Predictions of a model fitted to DFT for real and hypothetical materials (not simulated directly):

ML-r²SCAN run on MoMn2Cu9 in P4/mmm finished: shear modulus of elasticity = 57 GPa
ML-r²SCAN+rVV10 run on nickel zirconium chloride (NiZrCl6) in P-31c finished: shear modulus of elasticity = 11.1 GPa
ML-r²SCAN run on Ge16BC14N in P-42m finished: shear modulus of elasticity = 156 GPa
ML-r²SCAN run on hafnium manganese sulfide (Hf2MnS4) in Pnnm finished: shear modulus of elasticity = 49.1 GPa
ML-r²SCAN+rVV10 run on CsLiInSb2 in Pnma finished: shear modulus of elasticity = 11.8 GPa
ML-r²SCAN run on intermetallic Mg5Au6Ga in Immm finished: shear modulus of elasticity = 28.2 GPa
ML-r²SCAN+rVV10 run on potassium silver hafnium sulfide (K2Ag2HfS4) in C222 finished: shear modulus of elasticity = 13.5 GPa
ML-r²SCAN run on BaSrMg2Ag2Ge18 in I4/mmm finished: shear modulus of elasticity = 33.0 GPa
ML-r²SCAN run on intermetallic Er2RhPt in Fm-3m finished: shear modulus of elasticity = 34.1 GPa
ML-r²SCAN run on Hf3Co4Bi4 in I-42m finished: shear modulus of elasticity = 61 GPa
ML-r²SCAN run on Y2GeIn2 in C2/m finished: shear modulus of elasticity = 34.6 GPa
ML-r²SCAN run on intermetallic Cr4RuIr in F-43m finished: shear modulus of elasticity = 152 GPa